Estimates for ideal, clean interfaces

Ama2 Sr2GeSe4(010) on R3m GeTe(11-20) was studied in ML-estimated r²SCAN+rVV10, where its work of separation equals 0.52 J/m2.

Within ML-estimated r²SCAN+rVV10, tetragonal HfO2(001) covered by orthorhombic BiGaO3(100) is found to have a work of separation of 1.97 J/m2.

cubic Cr(110) covered by tetragonal V5Si3(110) was studied in ML-estimated r²SCAN+rVV10, where its work of separation equals 4.26 J/m2.

tetragonal Bi2MgO6(110) covered by cubic Pd(110) was studied in ML-estimated r²SCAN+rVV10 (remark: this method failed a lab check: work of separation), where its work of separation equals 2.64 J/m2.

rhombohedral MnTiO3(10-14) covered by cubic Cr(110) was studied in ML-estimated r²SCAN+rVV10 (remark: this method failed a lab check: work of separation), where its work of separation equals 2.06 J/m2.

TiO2(101) (P4_2/mnm) covered by hexagonal Ti(10-11) was studied in ML-estimated r²SCAN+rVV10 (remark: this method failed a lab check: work of separation), where its work of separation equals 3.6 J/m2.

cubic GeTe(110) covered by hexagonal Ti5Si3(10-10) was studied in ML-estimated r²SCAN+rVV10 (remark: this method failed a lab check: work of separation), where its work of separation equals 2.7 J/m2.

Pnma PrScO3(101) on Fm-3m Ba2MgWO6(100) was studied in ML-estimated r²SCAN+rVV10, where its work of separation equals 2.51 J/m2.

Within ML-estimated r²SCAN+rVV10, I41md TaAs(103) on Cmcm SrSn(010) is found to have a work of separation of 1.09 J/m2.

tetragonal MnPt(110) covered by hexagonal Nb3S4(10-10) was studied in ML-estimated r²SCAN+rVV10, where its work of separation equals 1.82 J/m2.

Within ML-estimated r²SCAN+rVV10, P6/mmm ThNi2(0001) on F-43m GaN(111)A (remark: this method failed a lab check: work of separation) is found to have a work of separation of 4.2 J/m2.

monoclinic Ca3V2O8(100) covered by hexagonal Tc(0001) was studied in ML-estimated r²SCAN+rVV10 (remark: this method failed a lab check: work of separation), where its work of separation equals 1.18 J/m2.

Within ML-estimated r²SCAN+rVV10, hexagonal NbN(10-11) covered by tetragonal TaMoN(001) is found to have a work of separation of 2.56 J/m2.

Within ML-estimated r²SCAN+rVV10, orthorhombic Zn2SnO4(101) [spinel (111)] covered by tetragonal FePt(001) (remark: this method failed a lab check: work of separation) is found to have a work of separation of 1.9 J/m2.

cubic Mg3P2(110) covered by tetragonal Sr2TiO4(110) was studied in ML-estimated r²SCAN+rVV10, where its work of separation equals 1.27 J/m2.

the rhenium diboride-structured ReB2(11−20)/Al(111) interface was studied in ML-estimated r²SCAN+rVV10 (remark: this method has passed no lab check, and failed one on pairs that react), where its work of separation equals 3.65 J/m2.

Within ML-estimated r²SCAN+rVV10, cubic Na2Te(111) covered by rhombohedral Sr3P2O8(0001) is found to have a work of separation of 0.88 J/m2.

tetragonal BaTe2(101) covered by tetragonal RbAlF4(100) was studied in ML-estimated r²SCAN+rVV10, where its work of separation equals 0.44 J/m2.

Within ML-estimated r²SCAN+rVV10, hexagonal Lu(10-11) covered by cubic LaPb3(111) is found to have a work of separation of 2.24 J/m2.

Within ML-estimated r²SCAN+rVV10, Fd-3m ScNi2(111) on R-3 ZnTiO3(0001) (remark: this method failed a lab check: work of separation) is found to have a work of separation of 3.78 J/m2.

Within ML-estimated r²SCAN+rVV10, cubic Na3OCl(100) covered by hexagonal TaB2(10-12) (remark: this method failed a lab check: work of separation) is found to have a work of separation of 1.93 J/m2.

trigonal Sm2O2S(01-11) covered by tetragonal Sr3Ti2O7(001) was studied in ML-estimated r²SCAN+rVV10, where its work of separation equals 0.97 J/m2.

Within ML-estimated r²SCAN+rVV10, C2/m SrBi2O4(100) on Fm-3m K2Pt(110) is found to have a work of separation of 0.44 J/m2.

Within ML-estimated r²SCAN+rVV10, tetragonal AgInS2(110) covered by tetragonal Ta3B2(111) (remark: this method failed a lab check: work of separation) is found to have a work of separation of 2.84 J/m2.